Estimates, from a fitted model

# ML-estimated heat of formation [eV per atom]; ML-estimated highest Raman-active frequency [cm⁻¹]; ML-estimated modulus of compression [GPa]
Sr2Ta4S3N6 | -1.5 760 146
HfAlRh2 | -1.1 277 208
Ce3Si2S8F | -2.0 587 62
Ca9Rh8O24 | -2.0 631 170
FeW6O13 | -2.0 787 236
CuB12W3Au5 | -0.02 841 235
CaCdF4 | -3.3 374 89
CePt3 | -0.9 171 171
Ca3La4Zn3Si3C3 | -0.51 533 72
CuPb6 | 0.04 119 39.1
CeY6Si6GeO25 | -3.5 1043 152
Zn5Cu2 (P63/mmc) | -0.12 230 101
TiNi2 | -0.37 334 184
GeIN | -0.12 918 31.0
RbTe2F5O8 (P-1) | -1.1 984 17.6
scandium tribromide (ScBr3) | -2.0 283 15.5
NaH2PSe3 (P21/c) | -0.39 1653 14.7
SrAsO5Ag3 | -1.3 771 77
RhSiSe | -0.63 448 140
YRu2Sn | -0.46 224 158
Sm2Al3Cl15Se6 | -1.5 497 14.4
MnSn2GeC | 0.06 564 72
K3Ge2Tl3Pb2S9 | -0.73 404 21.2
Cr2GeO4 | -2.1 722 133